Estimated by a model fitted to DFT

Crystal & Functional & Ideal work of separation [J/m2] \\
\hline
film of CaSb$_{2}$O$_{6}$(11$\bar{2}$0) (P$\bar{3}$1m) on AlN(10$\bar{1}$0) (P6$_{3}$mc) & surrogate r²SCAN+rVV10 & 2.89 \\